Estimates for ideal, clean interfaces

AlPO4(10−12) covered by Sc(0001) was studied in surrogate r²SCAN+rVV10 (remark: this method failed a lab check: a work of adhesion's change between two substrates), where its work of separation equals 2.09 J/m2.